Estimates only: a machine-learned model predicted what each named method would give, and no value below is a calculation or measurement. Some random noise has been added.

Estimated r2SCAN interfacial dopant segregation energy for a substitutional Be atom at an interface site in the PtSn2/Si(100) stack (remark: an idealized interface): about -2.32 eV.
[estimated HSE06] The pairing energy for neutral defects (positive means attraction) for the (F_As–Liᵢ) defect complex in cubic GaAs is 1.05 eV.
Property: segregation energy per dopant atom; system: the Pd_i defect at the interface between Lu2O3 and Ge(100) (remark: an idealized interface; a learned potential made the glass); estimated r2SCAN value: -0.2 eV.
With the estimated HSE06 functional, the association energy (energy cost of separating the pair) for neutral defects for a vacancy of Ti next to Na on Ti's site in rutile TiO2 (P42/mnm) works out to 0.7 eV.
Modelling carbon on the arsenic site complexed with the copper interstitial (C_As–Cu_i) in B3 aluminum arsenide with estimated HSE06, one finds that the binding energy Eb for neutral pair from neutral constituents (> 0 is attractive) is about 1.6 eV.
For reference, the estimated r2SCAN relaxed adhesion energy (work per area to split the interface, minimized over which surface keeps the impurity) for Ni(001) in contact with Ta-ended TaN(0001) (ε-TaN type) across an interface containing 0.20 ML of C (remark: not checked against measurements) is about 5.4 J m-2.
The impurity-modified work of separation that estimated r2SCAN+rVV10 assigns to Pd(111) bonded to A-type sesquioxide-type La2O3(0001) with an amount of Mg equivalent to 1/4 ML in between (remark: this method failed a lab check: a work of adhesion's change between two substrates) is about 1.4 J m-2.
The estimated HSE06 result for the binding energy (positive if they attract) (between neutral defects) of the Se$_{F}$–O$_{i}$ complex in calcium difluoride (Fm$\bar{3}$m) is about 2.58 eV.
According to estimated HSE06, the binding energy of the complex for neutral defects (energy cost of separating the pair) for the (Mo_Si–Sc_i) defect complex in Si equals about 2.5 eV.
The estimated r2SCAN+rVV10 interfacial work of separation (both surfaces relaxed, impurity retained by the one that binds it more strongly) for an overlayer of Sb(0001) on Mo-ended A15-type Mo3Si(001) with 9.5e14 O atoms per square centimetre at the buried interface (remark: this method has passed no lab check, and failed one on pairs that react) is 0.7 J m-2.
